Approximate values: calculated results with some random noise added.

At the approximate HSE06 + SOC level, the segregation energy relative to the bulk for S_Ge on the film side of the a-Ti0.50(Si,Ge)0.50/Si0.5Ge0.5 contact (sample 4, site 9, neighbors: 5 Ti + 1 Ge + 2 Si) is -2.61 eV.
What does approximate r2SCAN (Ansatz, on VASP's structure) give for the segregation energy relative to the bulk of substitutional Al on Si site 1 (1 Ge and 3 Si neighbours) in plane 3 of the a-Ti0.50(Si,Ge)0.50/Si0.5Ge0.5 contact (wide sample 3)? about -0.4 eV.
For a-Ti0.50Si0.50/Si interface model 7 with Ga_Si in plane 3 (site 1, 4 Si in the first shell), the segregation energy relative to the bulk at the approximate r2SCAN (VASP, relaxed) level of theory is about -0.86 eV.
The segregation energy relative to the bulk obtained with approximate r2SCAN (VASP, relaxed) for the arsenic dopant replacing silicon at film site 13, next to 6 Ti and 2 Si atoms, in sample 6 of an amorphous Ti0.50Si0.50 contact to silicon is -0.7 eV.
Result for a-Ti0.50Si0.50/Si interface model 1 with B_Si in plane 5 (site 2, 4 Si in the first shell), approximate r2SCAN (VASP, relaxed) level, segregation energy relative to the bulk: about -0.83 eV.
Within the approximate r2SCAN (VASP, relaxed) approximation, the segregation energy relative to the bulk for As at film void site 3 (neighbors Ti ×3, Ge ×3, Si ×2) in a-Ti0.50(Si,Ge)0.50/Si0.5Ge0.5 contact stack sample #5 takes the value 0.20 eV.
Density functional theory with approximate r2SCAN (Ansatz, on VASP's structure, k points: 4) puts the segregation energy relative to the bulk for Ga replacing Ge in layer 1 at an amorphous Ti0.33(Si,Ge)0.67 contact to Si0.5Ge0.5 (sample 2, site 3, nearest neighbours: 1 Ti, 2 Ge, 1 Si) at 0.10 eV.
According to approximate HSE06 + SOC, the segregation energy relative to the bulk for As for Ge in the film (site 3, with 1 Ti and 3 Si as neighbours) at a contact of amorphous Ti0.50(Si,Ge)0.50 on Si0.5Ge0.5, sample 7 equals -1.31 eV.
For the Si/amorphous Ti0.50Si0.50 interface (sample 26) with B in place of Si at site 2 of layer 2 (neighboring atoms: 1 Ti and 4 Si), we find the approximate HSE06 + SOC segregation energy relative to the bulk to be -1.1 eV.
The segregation energy relative to the bulk that approximate r2SCAN (VASP, unrelaxed, k points: 2) assigns to the Ga-for-Ge substitution at plane 4, site 4 (2 Ge + 2 Si coordination) in a-Ti0.50(Si,Ge)0.50-on-Si0.5Ge0.5 contact sample 1 is -0.46 eV.
According to approximate r2SCAN (VASP, relaxed, spin orbit: False), the segregation energy relative to the bulk for Sb for Ge in the film (site 4, with 1 Ti, 3 Ge and 1 Si as neighbours) at a contact of amorphous Ti0.50(Si,Ge)0.50 on Si0.5Ge0.5, wide sample 8 equals about -1.40 eV.
Approximate r2SCAN (VASP, relaxed) segregation energy relative to the bulk for In_Si at the a-Ti0.50(Si,Ge)0.50/Si0.5Ge0.5 contact (sample 17, plane 1, site 1, neighbors: 1 Ti, 1 Ge, 3 Si): -0.89 eV.
Modelling the Si0.5Ge0.5/amorphous Ti0.50(Si,Ge)0.50 interface (sample 3) with Al in place of Si at site 1 of layer 3 (neighboring atoms: 2 Ge and 2 Si) with approximate r2SCAN (Ansatz, on VASP's structure, k points: 4), one finds that the segregation energy relative to the bulk is about -0.3 eV.
The approximate r2SCAN (Ansatz, on VASP's structure) segregation energy relative to the bulk for Ga for Ge in plane 4 (site 3, with 1 Ge and 3 Si as neighbours) at a contact of amorphous Ti0.50(Si,Ge)0.50 on Si0.5Ge0.5, sample 4 is about -0.34 eV.
